Compound & Symmetry & Case & Functional & Remark & Result \\
\hline
orthorhombic Na$_5$WO$_4$N & No. 36 & - & ML-r²SCAN+rVV10 & - & isotopically pure average lattice thermal conductivity at 300 K (r2SCAN, BTE) 2.9 W/mK \\
two-layer Pt$_3$S$_2$ & - & - & ML-r²SCAN+rVV10 & this method failed a lab check & work of separation 0.53 J m⁻² \\
orthorhombic Mg$_3$PdAg & No. 63 & - & ML-r2SCAN & - & ω$_p$ 7.0 eV \\
NaScS2 & P-1 & - & ML-HSE06 & - & predicted band gap 2.8 eV \\
Au3 Ba1 Ca4 Cu1 Nb1 Ti2(211) surface & P4$_{2}$/mmc & - & ML-r2SCAN & - & E$_{surf}$ 0.8 J m⁻² \\
rhombohedral RhGeO$_2$ & No. 166 & (0001)-oriented surface & ML-r2SCAN & - & vacuum work function 5.0 eV \\
Rb2CaP4O12 & P4/nbm & - & ML-PBE0 & - & predicted band gap 8.0 eV \\
Fm-3m Au(111) on Fm-3m BaO(100), fit 2 & - & - & ML-r²SCAN+rVV10 with HSE06 band edges & this method failed a lab check & electron Schottky barrier 2.4 eV \\
ErPt$_3$ on 4H-SiC(000$\bar{1}$) & - & - & ML-r²SCAN with HSE06 band edges & this method failed a lab check; 4f levels left out & electron Schottky barrier 1.2 eV \\
melt-quenched amorphous Hf$_{0.62}$Al$_{0.38}$O$_x$N$_y$ (N/(N+O) = 0.39) & - & - & ML-r²SCAN+rVV10 & a learned potential made the glass & tensile modulus 167 GPa \\
Ni$_4$B$_3$ on Cd$_2$SeTe(110) & - & - & ML-r2SCAN & - & interfacial energy 1.3 J m⁻² \\
LiTlPtF6 & P-31c & - & ML-r2SCAN & - & predicted band gap 2.9 eV \\
Pb11AlSn4Te16 & Cm & - & ML-HSEsol & - & predicted band gap 0.0 eV \\
amorphous Si65La35 oxynitride with 29% N & - & - & ML-r2SCAN & a learned potential made the glass & energy of formation (E$_{form}$) -2.6 eV/atom \\
amorphous Ge14Ga12As10S56Te8 & - & - & an ML model of a learned potential & - & mass density (ρ) 3.3 g/cm³ \\
monoclinic TlFe$_2$S$_3$ & No. 11 & (100)-oriented surface, from the bulk band edges & ML-r2SCAN & - & IP 5.3 eV \\
rhombohedral Y$_3$LuGe$_4$O$_{14}$ & No. 166 & (11$\bar{2}$0)-oriented surface & ML-r2SCAN & - & IP 5.7 eV \\
PtS(101) (P4$_2$/mmc)/KHgF$_3$(100) (Pm$\bar{3}$m) & - & - & ML-r²SCAN+rVV10 with HSE06 band edges & - & valence band step from KHgF$_3$ to PtS 1.3 eV \\
monoclinic SrGdCuFeO$_5$ & No. 8 & - & ML-r2SCAN & - & m$_e$* 1.6 m0 \\
Bi & R-3m & dilute Ge solute & ML-r²SCAN+rVV10 & - & solution energy relative to the elemental solute 0.7 eV \\
Hf2SbAs & R3m & - & ML-HSE06 & - & predicted band gap 0.0 eV \\
CuPdAl & P4/nmm & - & ML-r2SCAN & - & ΔH$_f$ -0.5 eV/atom \\
In$_x$Al$_{1-x}$N (x = 0.25)–Al$_x$Ga$_{1-x}$N (x = 0.25) heterointerface, pseudomorphic on Al$_{0.1875}$Ga$_{0.8125}$N(0001) & - & - & ML-HSE06 + SOC & this method failed a lab check & valence band step from Al$_{0.25}$Ga$_{0.75}$N to In$_{0.25}$Al$_{0.75}$N 0.0 eV \\
monoclinic Na$_4$CdGe$_2$Se$_6$ & No. 5 & - & ML-r2SCAN & - & static dielectric constant ε$_0$ 11 \\